Approximate values: calculated results with some random noise added.

Result for the N_{O}–Al_{Ga} pair in InGaZnO4 (P2/m, monoclinic, atomically ordered alloy), approximate hybrid DFT (HSE06) level, metastable transition level ε(+/0) measured down from the CBM: about 1.55 eV.
The approximate DFT (r2SCAN) result for the metastable transition level ε(0/-) measured from the VBM of the Si_{Sc}–F_{O} pair in C-type Sc2O3 is 4.4 eV.
Question: For Re migration by the vacancy mechanism in Ag (Fm-3m, fcc, on Ag's site, paired with a vacancy of Ag) (remark: The lowest form has the vacancy as far from the guest as the definition allows, so they may repel, and be kept together only by the definition), what is the energy of the highest-lying transition state in which the impurity atom moves in approximate DFT (r2SCAN)? Answer: about 1.0 eV.
We consider the H_{i}–V_{N} pair in wurtzite AlN, for which the approximate hybrid DFT (HSE06) metastable transition level ε(+/0) measured from the VBM is 3.06 eV.
What does approximate hybrid DFT (HSE06) give for the conduction band offset of AlN with respect to GaN of the interface of AlN on GaN(0001)? about 1.28 eV.
Approximate DFT (r2SCAN) | the vanadium–vacancy pair moving on the Mo sublattice in bcc Mo (Im-3m, cubic) | activation energy of diffusion | about 4.32 eV
The predicted binding energy of the complex for Mg_{In}⁻ + S_{P}⁺ ⇌ (Mg_{In}-S_{P})⁰ (energy cost of separating the pair) for the S_{P}–Mg_{In} pair in ZB InP, using approximate DFT (r2SCAN), is about 0.50 eV.
When Fm-3m BaS(100) on R-3m TlErS2(0001) (remark: 4f levels left out) is treated with approximate r²SCAN+rVV10 with HSE06 band edges, the conduction band offset of BaS with respect to TlErS2 is 0.2 eV.
The predicted ΔE_seg (Si0.5Ge0.5 bulk → interface) for interfacial Cl_i in Si0.5Ge0.5/Si(001) (0.84×10¹⁴/cm²) (remark: the alloy is an ordered stand-in), using approximate DFT (r2SCAN), is 0.02 eV.
The approximate DFT (r2SCAN) value of the ΔE_seg (Al0.25Ga0.75N bulk → interface) for Sb substituting for N at the Al0.25Ga0.75N/GaN(0001) heterointerface (0.71×10¹⁴/cm²) is -0.38 eV.
With approximate HSE06 (VASP, unrelaxed, k points: 2), the impurity segregation energy from the bulk for P-doped a-Ti0.50(Si,Ge)0.50/Si0.5Ge0.5 contact sample 15 (dopant on Si site 1, plane 1, coordination: 3 Ge + 1 Si) is -1.1 eV.
The energy of the highest-lying transition state in which the impurity atom moves that approximate hybrid DFT (HSE06) assigns to F migration by the vacancy mechanism in In2O3 (Ia-3, bixbyite, on O's site, paired with a vacancy of O, charge +3) (remark: The guest and the vacancy have formal charges of one sign, so they may repel, and be kept together only by the definition) is about 1.13 eV.
Question: For diffusion of interstitial Be in rhombohedral YOF (R-3m, rhombohedral, doubly positive), what is the 2D migration barrier in the (0 0 1) plane in approximate DFT (r2SCAN)? Answer: 1.01 eV.
We report the approximate dielectric-dependent hybrid + spin-orbit coupling valence band offset of β-Al1.5In0.25Ga0.25O3 with respect to β-Al0.75In0.25GaO3 for the β-Al1.5In0.25Ga0.25O3–β-Al0.75In0.25GaO3 heterointerface, coherently strained to (010)-oriented β-Al0.75In0.25GaO3 (remark: this method failed a lab check: barrier for holes) as about -0.41 eV.
Checked the approximate r²SCAN+rVV10 separation work for W(110) on top of AlN(10−10) (remark: this method failed its lab check) and got about 3.2 J m-2.
